Machine-learning estimates, not calculations

P4/mmm MnPd(101) on P6/mmm ThNi2(10-11) by ML-r2SCAN+rVV10 -> work of separation W_sep 3.42 J/m2
hexagonal Ru7B3(0001) on hexagonal Co(0001) by ML-r2SCAN+rVV10 -> work of separation W_sep 4.74 J/m2
cubic CoSi2(110) on orthorhombic LaOS(201) by ML-r2SCAN+rVV10 (remark: this method failed a lab check: work of separation) -> work of separation W_sep 1.31 J/m2
TiSi2(001) (Cmcm) on β-Co(100) by ML-r2SCAN+rVV10 -> work of separation W_sep 4.24 J/m2
orthorhombic SiS2(010) on rhombohedral Bi2Te3(0001) by ML-r2SCAN+rVV10 -> work of separation W_sep 0.2 J/m2
cubic V3Sb(110) on cubic HfN(100) by ML-r2SCAN+rVV10 -> work of separation W_sep 4.2 J/m2
Fd-3m LaPt2(110) on Fd-3m NdMg2(110) by ML-r2SCAN+rVV10 -> work of separation W_sep 2.67 J/m2
tetragonal FePd(101) on cubic GaP(110) by ML-r2SCAN+rVV10 (remark: this method failed a lab check: work of separation) -> work of separation W_sep 2.05 J/m2